Surrogate-model predictions

monoclinic HfO2 [P21/c], Ag on Hf's site next to Lu on Hf's site by ML-estimated HSE06 (remark: shallow levels aren't counted) => transition level for +1/0 relative to the VBM 0.41 eV